Learned estimates of DFT results for possibly hypothetical materials (not calculations)

Calculations on BaRhO3 [P63/mmc] with ML-HSE06 yield an estimated band gap of 0.00 eV.

Calculations on monoclinic ZrSnSi₂O₇ [C2] with ML-HSE06 yield an estimated band gap of 4.03 eV.